ML estimates for known or invented materials

ML-r2SCAN meta-GGA run on Ti16Sr5Te15As4 (110) surface in P1 finished: adsorption energy of H by r2SCAN = -1.0 eV
ML-RPBE run on dititanium nitride (100) surface in Fd-3m finished: adsorption energy of H by RPBE = -0.8 eV
an ML model of the study of adsorption in HSE06 (starting from r²SCAN's structures) run on Al3InAs4 (100) surface in P-43m finished: adsorption energy of CO by HSE06 = -0.3 eV
ML-BEEF-vdW, on RPBE's structures run on Al2CrW (102) surface in P4mm finished: adsorption energy of S by BEEF-vdW = -2.4 eV
an ML model of the study of adsorption in HSE06 (starting from r²SCAN's structures) run on PdHfAs2 (001) surface in P4/nmm finished: adsorption energy of H by HSE06 = -0.1 eV
ML-RPBE run on Ga3Os4Mn (110) surface in Im-3m finished: adsorption energy of N by RPBE = -0.9 eV
ML-r2SCAN meta-GGA run on Zn3Pr2Ge6 (010) surface in Cmcm finished: adsorption energy of H2O by r2SCAN = -0.7 eV
an ML model of the study of adsorption in HSE06+D4 (starting from r²SCAN's structures) run on ZrHf3Pu2O12 (112) surface in I-4 finished: adsorption energy of H2O by HSE06+D4 = -1.2 eV
an ML model of the study of adsorption in HSE06 (starting from r²SCAN+rVV10's structures) run on Mg15GeTe4Se4S8 (110) surface in C2/c finished: adsorption energy of S by HSE06 = -0.1 eV
an ML model of the study of adsorption in HSE06+D4 (starting from r²SCAN's structures) run on Sn3La5Cl (0001) surface in P63/mcm finished: adsorption energy of S by HSE06+D4 = -3.6 eV
ML-RPBE run on Mg2Ta6Si3C in P-43m, (311) surface finished: adsorption energy of H by RPBE = -1.0 eV
an ML model of the study of adsorption in HSE06 (starting from r²SCAN's structures) run on Ag2Tc4Sr3Ba3O18 (110) surface in P2 finished: adsorption energy of CO by HSE06 = -0.9 eV
ML-RPBE run on Sc4NiCd3 in P4/mmm, (100) surface finished: adsorption energy of O by RPBE = -3.0 eV
an ML model of the study of adsorption in HSE06+D4 (starting from r²SCAN's structures) run on SnAs2O5 (110) surface in C2/c finished: adsorption energy of CO by HSE06+D4 = -0.3 eV
ML-RPBE run on AlFeB (001) surface in C2 finished: adsorption energy of OH by RPBE = -1.2 eV
ML-r2SCAN meta-GGA run on Rh8Pd4Ag4Al2La3 (110) surface in I4/mmm finished: adsorption energy of NH3 by r2SCAN = -1.0 eV
ML-RPBE run on NiSbTe (100) surface in P213 finished: adsorption energy of S by RPBE = 0.3 eV
ML-RPBE run on KBa7Al14Cu24Pd2 in Amm2, (120) surface finished: adsorption energy of H by RPBE = -0.5 eV
ML-RPBE run on Ir2TmN2 (111) surface in Fddd finished: adsorption energy of H by RPBE = -0.7 eV
ML-RPBE run on Ta7Rb3Si20B4 (001) surface in P21 finished: adsorption energy of O by RPBE = 0.1 eV
ML-RPBE run on Mo3OP3 (10-11) surface in R-3 finished: adsorption energy of OH by RPBE = -0.3 eV
ML-RPBE run on CuCo8Zr3 (01-15) surface in R-3m finished: adsorption energy of CH3 by RPBE = 0.2 eV
ML-RPBE run on Ba6Au5 in Immm, (013) surface finished: adsorption energy of H by RPBE = -0.3 eV
an ML model of the study of adsorption in HSE06+D4 (starting from r²SCAN's structures) run on Co3Nd6BaSbO18 (010) surface in Cm finished: adsorption energy of NH3 by HSE06+D4 = -1.6 eV